ML-r2SCAN meta-GGA gives trigonal Bi₂Ge₃O₉ (P31c) a bulk modulus of 59 GPa.